# Predictions of a model fitted to DFT

When HgNb₂Te₄ (P3m1) is calculated with ML-r2SCAN meta-GGA, the electrical resistivity at 300 K is 160 μΩ cm.
When non-crystalline Ag₀.₄₃Si₀.₂Se₀.₃₇ is calculated with ML-r²SCAN+rVV10 (remark: a learned potential made the glass), the ρ is 6.1 g/cm3.
When amorphous P8Se50Te42 is calculated with ML-r²SCAN with HSE06's shift (remark: a learned potential made the glass; this method failed a lab check), the estimated Tauc optical gap is 0.8 eV.
We ran ML-r2SCAN meta-GGA on Rb₄Be₃Se₅ (Pnma) and found that its B0 is 20 GPa.
When Al₇Fe₄Co₃ (C2/m) is calculated with ML-r2SCAN meta-GGA, the G is 89 GPa.
When BaSrCa₂Ge₂ (Pmma) is calculated with ML-HSE06 hybrid DFT, the estimated band gap is 0.5 eV.
We ran ML-r²SCAN+rVV10 with HSE06 band edges on an I4/mcm Co₂B(110) contact on Pm-3m BaSnO₃(100) (remark: this method failed a lab check) and found that its n-type barrier height is -0.2 eV.
We ran ML-r²SCAN+rVV10 on non-crystalline Ti₀.₆₈Ba₀.₁₇Zr₀.₁₅O₁.₈₃ (remark: a learned potential made the glass) and found that its energy of formation from the elements is -3.4 eV per atom.
We ran ML-r²SCAN+rVV10 with HSE06 band edges on an I-42d CuBSe₂(110)/P-3m1 CaCd₂Sb₂(10-11) heterostructure and found that its VBO (CuBSe₂ − CaCd₂Sb₂) is -1.3 eV.
When Te on the As site in SrLaAsTe (R3m) (optimal growth conditions for forming the defect) is calculated with ML-r²SCAN+rVV10 with HSE06 band edges (remark: further charges may be stable), the E_form (EF at midgap) is -0.4 eV.
When Pnma NiGe(001)/I-42d AgGaTe₂(101) is calculated with ML-r²SCAN+rVV10 (remark: this method failed a lab check), the work of separation is 1.1 J m-2.
We ran ML-r²SCAN+rVV10 on non-crystalline Si₀.₃₆Y₀.₃₁La₀.₂₄B₀.₀₉O₁.₆₈ (remark: a learned potential made the glass) and found that its ρ is 4.5 g/cm3.
We ran ML-r2SCAN meta-GGA on non-crystalline silicon scandium magnesium oxynitride (Sc/(Si+Sc+Mg) = 0.11, Mg/(Si+Sc+Mg) = 0.11, N/(N+O) = 0.15) (remark: a learned potential made the glass) and found that its form. energy is -2.7 eV per atom.
We ran ML-HSE06 hybrid DFT on substitutional C on the O site in BiTeO₄ (C2) (remark: further charges may be stable) and found that its (-/0) defect level above the top of the valence band is 2.4 eV.
We ran ML-r2SCAN meta-GGA on the Si–Sn exchange defect in Si₂Sn₂₁GeO₄₈ (P2₁) (charge: 0) and found that its antisite pair formation energy (nearby sites) is 0.9 eV.
We ran ML-r²SCAN+rVV10 on a neutral Ni vacancy in Ni₃Te₄ (P-3m1) (Ni-rich conditions) and found that its defect formation energy is 0.8 eV.